Wherever a method is named below, the value is a machine-learned estimate of what it would give, not a calculation or measurement. Some random noise has been added.

Within estimated HSE06, the defect-pair binding energy for a single Mn interstitial taken up by a single Sr vacancy in tetragonal SrTiO3 (remark: all defects neutral) comes to 5.7 eV.
In the case of zinc-blende InP with a vacant P site sitting right next to the Y_In substitutional defect (remark: all defects neutral), the binding energy from estimated HSE06 is 0.8 eV.
Our estimated HSE06 estimate of the defect-pair binding energy (all species neutral, positive for attraction) for Ge at a site normally held by Ti as a nearest neighbour of C occupying one O site in rutile TiO2 is -0.80 eV.
Note that the estimated HSE06 binding energy (separated minus paired, all defects neutral) for the nearest-neighbour pair of a single Se atom replacing S and Nb substituting for Zn in zinc-blende ZnS is 1.2 eV.
Q: What is the estimated HSE06 binding energy (cost of moving the two defects far apart, all species neutral) for the 1NN complex of an interstitial Ta atom with the Bi-on-Ga substitution in Ga2O3 (C2/m)? A: 1.2 eV.
Q: What is the estimated HSE06 complex binding energy (sum of the two neutral formation energies minus that of the neutral pair) for bulk 2H-WS2 containing the F-on-S substitution and Al at an interstitial site as nearest neighbours? A: 0.7 eV.
In estimated HSE06, the pair binding strength (energy by which the neutral pair lies below its separate neutral constituents) associated with the nearest-neighbour configuration of the Al adatom and an added Mn atom on top of the layer in monolayer MoTe2 is about 2.0 eV.
The estimated HSE06 functional places the neutral-pair binding energy for a defect pair in SnO2 with the vanadium interstitial next to the Ru interstitial at -0.17 eV.
The estimated HSE06 data give the pair binding energy (energy of the isolated neutral defects minus that of the neutral pair) for a defect pair in orthorhombic Si2N2O with Bi occupying one O site next to Bi on the N sublattice as 0.56 eV.
Modelling the C-on-Mo substitution paired with a single Co adatom at nearest-neighbour distance in monolayer MoTe2 with estimated HSE06, one finds that the neutral complex binding energy is about 2.9 eV.
Within estimated HSE06, the association energy (energy released on pairing, with all species neutral) for InP (F-43m) containing one Au atom in an interstitial position and one H atom in place of a host P atom as nearest neighbours comes to 1.9 eV.
Q: What is the estimated HSE06 pair binding strength (energy by which the neutral pair lies below its separate neutral constituents) for a pair of adjacent defects in θ-Al2O3 comprising Bi substituting for O and interstitial Sc? A: 3.64 eV.
Our estimated HSE06 estimate of the pair binding energy (neutral charge states, negative if unbound) for a vacancy left by a missing As atom adjacent to an extra Ag atom between lattice sites in BAs (F-43m) is 5.5 eV.
Going by estimated HSE06, the neutral binding energy (referenced to the two isolated neutral defects, positive if pairing is favoured) for an extra Pt atom between lattice sites immediately neighbouring the Sb_Hf substitutional defect in HfSiO4 should be 2.2 eV.
The estimated HSE06 pair dissociation energy (energy needed to split the neutral pair into isolated neutral defects) for a pair of adjacent defects in rutile GeO2 comprising the Hf interstitial and the Si-on-Ge substitution is 0.5 eV.
Estimated HSE06 puts the defect binding energy (pair and separate parts all uncharged, positive means bound) for C occupying one O site paired with substitutional Au on the Mg site at nearest-neighbour distance in rock-salt MgO at 1.5 eV.
